# A fitted model's guesses for known or invented materials (not simulated directly)

When Ca6P4Au6O25 [C2221] (at 300 K) is calculated with ML-r²SCAN+U, the phonon frequency at which cumulative κ_lat reaches 50% of the total is 40.8 cm-1.

When Fr2GaAlO4 [I-4, #82] (300 K) is calculated with ML-r2SCAN, the phonon frequency at which cumulative κ_lat reaches 50% of the total is 44.7 cm-1.

We ran ML-r²SCAN+rVV10 on Ra3STe2 [Pnma] (at 300 K) and found that its phonon frequency at which cumulative κ_lat reaches 50% of the total is 29.3 cm-1.

We ran ML-r2SCAN on KYbO2 [R-3m, #166] (300 K) and found that its phonon frequency at which cumulative κ_lat reaches 50% of the total is 85.9 cm-1.

We ran ML-r2SCAN on UTiCl2O10 [Fddd] (at 300 K) and found that its phonon frequency at which cumulative κ_lat reaches 50% of the total is 48.2 cm-1.

We ran ML-r²SCAN+U on LaCdFeTiO6 [R3, #146] (300 K) and found that its phonon frequency at which cumulative κ_lat reaches 50% of the total is 53.2 cm-1.

We ran ML-r²SCAN+rVV10 on ThAl3Si3Ag3GeTe16 [R3c, #161] (300 K) and found that its phonon frequency at which cumulative κ_lat reaches 50% of the total is 17.4 cm-1.

When Mg2MnHgS4 [I-42m, #121] (300 K) is calculated with ML-r2SCAN, the phonon frequency at which cumulative κ_lat reaches 50% of the total is 46.9 cm-1.

When KCuVF7 [C2/c, #15] (300 K) is calculated with ML-r²SCAN+U, the phonon frequency at which cumulative κ_lat reaches 50% of the total is 61.7 cm-1.

We ran ML-r²SCAN+U on NaLiMnO2 [C2/m] (at 300 K) and found that its phonon frequency at which cumulative κ_lat reaches 50% of the total is 73.4 cm-1.

When Bi14Se13S8 [R-3, #148] (300 K) is calculated with ML-r²SCAN+rVV10, the phonon frequency at which cumulative κ_lat reaches 50% of the total is 21.1 cm-1.

We ran ML-r²SCAN+rVV10 on NaRbO [C2/m, #12] (300 K) and found that its phonon frequency at which cumulative κ_lat reaches 50% of the total is 55.4 cm-1.

When Nd2Ta2O7Cl2 [C2/m, #12] (300 K) is calculated with ML-r2SCAN, the phonon frequency at which cumulative κ_lat reaches 50% of the total is 64.2 cm-1.

We ran ML-r2SCAN on Ba3Al3TaSi2O14 [P321, #150] (300 K) and found that its phonon frequency at which cumulative κ_lat reaches 50% of the total is 48.3 cm-1.

When Pr2Ta2O7Cl2 [C2/m, #12] (300 K) is calculated with ML-r2SCAN, the phonon frequency at which cumulative κ_lat reaches 50% of the total is 64.2 cm-1.

We ran ML-r²SCAN+U on Cs2Ag3BiO4 [Pnnm, #58] (300 K) and found that its phonon frequency at which cumulative κ_lat reaches 50% of the total is 24.6 cm-1.

We ran ML-r2SCAN on TbY15O24 [C2, #5] (300 K) and found that its phonon frequency at which cumulative κ_lat reaches 50% of the total is 57.8 cm-1.

We ran ML-r2SCAN on MgSiGeO5 [P21/c, #14] (300 K) and found that its phonon frequency at which cumulative κ_lat reaches 50% of the total is 79.7 cm-1.

When K2MnF6 [P63mc, #186] (300 K) is calculated with ML-r²SCAN+U, the phonon frequency at which cumulative κ_lat reaches 50% of the total is 45.6 cm-1.

We ran ML-r2SCAN on ZnF3 [P321, #150] (300 K) and found that its phonon frequency at which cumulative κ_lat reaches 50% of the total is 54.3 cm-1.

When CoBiAlO4 [P4122] (at 300 K) is calculated with ML-r²SCAN+U, the phonon frequency at which cumulative κ_lat reaches 50% of the total is 42.7 cm-1.

We ran ML-r2SCAN on LiMgZnAlS4 [I-4, #82] (300 K) and found that its phonon frequency at which cumulative κ_lat reaches 50% of the total is 49.9 cm-1.

When Sm2ErCu3Se2S4 [P3m1, #156] (300 K) is calculated with ML-r2SCAN, the phonon frequency at which cumulative κ_lat reaches 50% of the total is 34.6 cm-1.

We ran ML-r²SCAN+rVV10 on ordered SnTe0.5S0.5 [Pm, #6] (300 K) and found that its phonon frequency at which cumulative κ_lat reaches 50% of the total is 42.3 cm-1.